Rough figures, taken from calculations and perturbed at random

zircon-type HfSiO4, V_O-V_O complex; approximate HSE06; transition level below conduction band (0/-2): 1.49 eV
4H-SiC in P63mc, Ga on Si's site next to Mg on Si's site; approximate HSE06; binding energy (positive if they attract) (Ga_Si(-1) + Mg_Si(0) → Ga_Si–Mg_Si(-1)): 0.03 eV
c-Si, N_i-N_Si complex; approximate HSE06; binding energy (positive if they attract) (Fermi level at the valence band's top): 1.44 eV
HfO2 in Pca21, Y_Hf-Ta_Hf complex; approximate HSE06 (remark: some electrons of Ta_Hf–Y_Hf(-4) may be the host's own; some electrons of Ta_Hf(-3) may be the host's own); binding energy (positive if they attract) (Ta_Hf(-3) + Y_Hf(-1) → Ta_Hf–Y_Hf(-4)): -0.48 eV